Surrogate-model predictions

ML-predicted HSE06 predicts that a complex of an interstitial Na atom and an interstitial Cu atom in theta-aluminum oxide (No. 12) has a binding energy (positive if they attract) (Cu_i(+2) + Na_i(+1) → Cu_i–Na_i(+3)) of -0.82 eV.
ML-estimated HSE06 predicts that a complex of Hf replacing Cd and Ca replacing Cd in cadmium telluride (CdTe) has a binding energy (positive if they attract) (Ca_Cd(0) + Hf_Cd(+2) → Ca_Cd–Hf_Cd(+2)) of 0.06 eV.
ML-predicted HSE06 predicts that a complex of interstitial Zn and Zr replacing Zn in zinc oxide (ZnO) has a binding energy (positive if they attract) (Zr_Zn(+2) + Zn_i(+2) + 2 e⁻ → Zr_Zn–Zn_i(+2)) of -0.63 eV.
ML-predicted HSE06 gives Hf on Ga's site next to a vacancy of Ga in wurtzite GaN (P63mc) a binding energy (positive if they attract) (Hf_Ga(+1) + v_Ga(-2) → Hf_Ga–v_Ga(-1)) of 1.49 eV.